Rough figures, taken from calculations and perturbed at random

{"formula": "hexagonal lanthanum oxide", "sg": "P-3m1", "case": "Ge_La-Si_La", "xc": "approximate HSE06", "(2+/0) defect level above the top of the valence band [eV]": 2.99}